# A fitted model's guesses (not simulated directly)

Within ML-r²SCAN, the AgCdInSe3 (010) surface (space group Cm, no. 8) is found to have an ionization potential of 5.73 eV.
Within ML-r²SCAN, the Zn3SnS2F6 (0001) surface (space group P-3m1, no. 164) is found to have an ionization potential of 8.12 eV.
the Sm2EuBeO5 (100) surface (space group P21/c, no. 14) was studied in ML-r2SCAN+rVV10 (remark: 4f levels left out), where its ionization potential equals 1.88 eV.
The (010) surface of KTlCrO4 (space group Cmcm) was studied in ML-r²SCAN, where its ionization potential equals 5.91 eV.
the Hf2TiO6 (10-10) surface (space group R-3m, no. 166) was studied in ML-r2SCAN+rVV10, where its ionization potential equals 7.20 eV.
the Mg3SrV4F16 (100) surface (space group Cmmm, no. 65) was studied in ML-r2SCAN+U, where its ionization potential equals 4.03 eV.
the MgGa2HfAs4 (102) surface (space group I-42m, no. 121) was studied in ML-r2SCAN+rVV10, where its ionization potential equals 5.20 eV.
Within ML-r²SCAN, the TiSb2O7 (20-1) surface (space group C2/c, no. 15) is found to have an ionization potential of 8.01 eV.